These calculated values have been blurred a little, so none is exact.

Density functional theory with approximate r2SCAN meta-GGA puts the solute–vacancy pair binding energy (negative = repulsive) for migration of the Cr_Nb–V_Nb pair in bcc Nb at 0.23 eV.
With exchange and correlation described by approximate HSE06+SOC, the ΔE_c (ZnSe0.25Te0.75 relative to In0.1875Ga0.8125As0.4375Sb0.5625) for In0.1875Ga0.8125As0.4375Sb0.5625/ZnTe0.75Se0.25 on a (110) GaSb substrate (remark: this method failed a lab check: barrier for electrons) is 1.13 eV.
With exchange and correlation described by approximate HSE06+SOC, the ΔE_c (Si relative to Si0.625Ge0.375) for Ge0.375Si0.625/Si on a (001) Ge substrate is -0.38 eV.
For the gallium-sodium pair (Ga_Cd–Na_Cd) in zinc-blende CdTe (No. 216), the approximate r2SCAN meta-GGA pairing energy (Ga_Cd^{1+} + Na_Cd^{1-} ⇌ (Ga_Cd–Na_Cd)^{0}, energy cost of separating the pair) is about 0.03 eV.
The value we adopt for the approximate HSE06 hybrid DFT energy change on moving the impurity from the main interface site to the N site in the bulk of GaN of O_N at the Al0.25Ga0.75N/GaN(0001) interface (2.85·10¹⁴ at./cm²) is about 0.01 eV.
For P at film void site 2 (neighbors Ti ×3, Si ×5) in a-Ti0.50Si0.50/Si contact stack sample #23, the change in electron barrier height (ΔΦ_B,n) expected from approximate r2SCAN (Ansatz, on VASP's structure) is 0.06 eV.
We consider substitutional B on the Si site at the GaP/Si(001) interface (1.69·10¹⁴ at./cm²), for which the approximate HSE06 hybrid DFT dopant segregation energy (interface minus Si bulk) is about -0.26 eV.
For the aluminum-lithium pair (Al_Ga–Li_i) in beta-Ga2O3, the pairing energy (neutral defects, energy cost of separating the pair) at the approximate HSE06 hybrid DFT level of theory is about 0.0 eV.
